Surrogate-model predictions

| Crystal | Theory | Remark | Work of separation [J/m²] |
|---|---|---|---|
| hexagonal LaGa2(10-12) on cubic LaMg(110) | surrogate r2SCAN+rVV10 | - | 1.97 |
| Ba(110)–Sn-ended Zr2SnC(0001) interface | surrogate r2SCAN+rVV10 | this method has passed no lab check, and failed one on pairs that react | 2.13 |
| monoclinic TaSe3(001) on trirutile Bi2MgO6(110) | surrogate r2SCAN+rVV10 | this method failed a lab check: work of separation | 1.08 |
| bcc Mo(110) on cubic CoAl(100) | surrogate r2SCAN+rVV10 | - | 5.67 |
| bcc W(100) on rhombohedral Ca2AsI(10-14) | surrogate r2SCAN+rVV10 | this method failed a lab check: work of separation | 1.63 |
| Rh(111)–MgSiN2(100) interface | surrogate r2SCAN+rVV10 | this method failed its lab check | 2.61 |
| zinc-blende BeTe(110) on orthorhombic SrBi2Ta2O9(100) | surrogate r2SCAN+rVV10 | - | 1.01 |
| tetragonal MnF2(100) on cubic KMgF3(110) | surrogate r2SCAN+rVV10 | - | 0.95 |
| Ga(010)–Ti-ended Ti2AlC(0001) interface | surrogate r2SCAN+rVV10 | this method has passed no lab check, and failed one on pairs that react | 3.79 |
| tetragonal Mo5Si3(110) on hexagonal PtSn(10-10) | surrogate r2SCAN+rVV10 | - | 2.51 |
| Cu(001)–Ti2N(111) interface | surrogate r2SCAN+rVV10 | this method has passed no lab check, and failed one on pairs that react | 2.85 |
| I4/mmm NbPd3(001) on P-43m Cu3TaSe4(100) | surrogate r2SCAN+rVV10 | this method failed a lab check: work of separation | 1.85 |
| monoclinic NbTe2(20-1) on monoclinic Ir4Si5(100) | surrogate r2SCAN+rVV10 | - | 1.15 |
| Pmmn TaNi3(001) on Fm-3m Co2FeAl(111) | surrogate r2SCAN+rVV10 | - | 3.9 |
| rhombohedral PdCoO2(0001) on tetragonal LaOCl(001) | surrogate r2SCAN+rVV10 | this method failed a lab check: work of separation | 1.13 |
| tetragonal MoO2(100) on orthorhombic Ir2Si(001) | surrogate r2SCAN+rVV10 | - | 1.6 |
| tetragonal Ni3P(100) on rhombohedral NaRhO2(10-14) | surrogate r2SCAN+rVV10 | this method failed a lab check: work of separation | 2.02 |
| oP10-CrB4(001) on orthorhombic BaGeO3(001) | surrogate r2SCAN+rVV10 | this method failed a lab check: work of separation | 1.45 |
| cubic LaMg(110) on cubic SiC2N4(110) | surrogate r2SCAN+rVV10 | this method failed a lab check: work of separation | 1.58 |
| P6/mmm YCu5(10-10) on P4/mmm BaNb7O9(001) | surrogate r2SCAN+rVV10 | - | 1.97 |
| rhombohedral LaCuO3(01-12) on orthorhombic ZrSi(010) | surrogate r2SCAN+rVV10 | - | 5.72 |
| tetragonal KN3(001) on cubic PbS(100) | surrogate r2SCAN+rVV10 | - | 0.33 |
| hexagonal Hf(0001) on tetragonal Pd4Se(100) | surrogate r2SCAN+rVV10 | - | 4.96 |
| fcc Ag(111) on rhombohedral CaSnF6(11-20) | surrogate r2SCAN+rVV10 | this method failed a lab check: work of separation | 0.47 |